Estimates, from a fitted model

# ML-estimated longitudinal velocity [km/s]; ML-estimated bulk modulus [GPa]; ML-estimated melting temperature [K]
K$_{3}$Ca$_{3}$GaSb$_{4}$, 3.5 27.0 1200
SeCdBiO, 3.3 65 1100
I4/mmm CaFe$_{2}$As$_{1.97}$P$_{0.03}$, 4.3 63 1400
Ba$_{3}$Li$_{6}$Ce$_{2}$O$_{10}$, 5.2 80 1600
Y$_{4}$AsSe$_{3}$, 4.8 81 2400
EuTl$_{2}$B$_{2}$F$_{11}$, 3.0 24.3 700
MoC, 9 351 2900
Ti2ScO, 7.2 129 2000
Ni$_{3}$Sn$_{2}$O$_{2}$, 4.5 105 1100
P-62m CoMnP0.9Sn0.1, 6.2 141 1400
F$_{2}$, 2.5 4.01 78
Rb$_{3}$Al$_{4}$Ga$_{4}$As$_{9}$, 3.7 34.4 1200
CuCdTiS$_{3}$, 4.6 63 1100
Cr0.9Ga0.1GeTe3, 2.9 33.9 980
ErCl$_{2}$, 3.2 27.0 1100
CuCdAlSe$_{3}$, 4.2 64 1300
AuS, 2.4 34.7 860
P-3m1 H$_{2}$O$_{2}$Sr, 4.3 31.4 1000
V$_{2}$Te$_{3}$, 3.7 51 1300
Ca$_{3}$In$_{2}$As$_{4}$, 4.3 49.9 1500
F-43m TiRhP, 6.8 202 2000
In4Cu2Se7, 3.5 41.3 1200
Zn$_{3}$Ga$_{2}$Si$_{3}$O$_{12}$, 7.4 170 1700
Ag2S0.98Se0.02, 3.1 63 1100
Cu$_{0.5}$Ag$_{0.5}$InTe$_{2}$, 3.4 38.1 1000
SmNi3Pd2, 4.9 144 1700
ZrFe$_{2.1}$Ni$_{0.9}$, 5.4 142 1500
MnTeO4, 5.9 123 1400
RuCs₂Mg₂Cl₉, 3.1 17.7 750
Fm-3m Mg$_{2}$Si$_{0.3588}$Pd$_{0.0312}$Sn$_{0.6}$Bi$_{0.01}$, 5.6 47.2 1100
Rh$_{0.03}$Ir$_{0.97}$, 5.3 350 2600
R-3 CaMn(PbO3)2, 4.8 117 1500